Q: What does ML-r²SCAN give for Mg2ZrAg2 in Cmmm?
A: The electrical resistivity times electron mean free path (ρ·λ) for transport along the best axis is 10.7 ×10⁻¹⁶ Ω m².